Estimates, from a fitted model

# ML-estimated forbidden gap [electron volts]; ML-estimated hardness [gigapascals]; ML-estimated energy of formation [eV/atom]
AlLa$_3$Se$_6$ 2.09 3.05 -2.0
BiCoVO5 1.81 4.30 -1.8
Sn$_{0.92}$Si$_{0.08}$Se 0.91 0.84 -0.44
S$_2$Pb 1.08 1.59 -0.36
Zr$_2$Tl$_2$CeS$_7$ 1.29 1.76 -1.5
Cu$_{0.95}$Ni$_{0.05}$MnSO$_6$ 1.90 5.3 -1.4
Ga$_3$BaKAs$_4$ 0.90 3.81 -0.65
Rb$_5$Na$_6$In$_{11}$S$_{22}$ 2.98 1.51 -1.1
BiScLu$_3$RbO$_8$ 3.37 7.5 -3.1
Ag$_2$Ba$_{0.04}$Sr$_{0.96}$GeS$_4$ 1.82 1.89 -0.9
Ru$_2$Ag$_4$OBr$_{10}$ 1.04 1.03 -0.48
AsIP 1.69 1.50 -0.06
RbNa1.7K0.3AsS4 2.95 1.14 -1.0
ZnHfAs$_2$ 0.66 4.25 -0.70
Ba0.64Ca0.36ZrO3 5.04 9.8 -3.7
Fm$\bar{3}$m FeCs$_2$NaI$_6$ 1.72 0.74 -1.2
CaH10N4F6 7.32 0.84 -1.3
PrK0.94Na0.06S2 3.48 1.92 -2.1
SrP$_{1.9}$As$_{0.1}$ 1.38 4.21 -0.9
Bi$_2$S$_{2.25}$Se$_{0.75}$ 0.91 1.20 -0.31
Ga$_2$KPO$_6$ 5.60 7.6 -2.4
PdCs$_4$I$_6$ 1.68 0.57 -1.3
P$\bar{1}$ GaSb$_{1.97}$Bi$_{0.03}$Te$_2$Cl$_4$ 1.84 0.86 -0.74
Cs2Sr(SnSe3)2 2.08 1.46 -1.1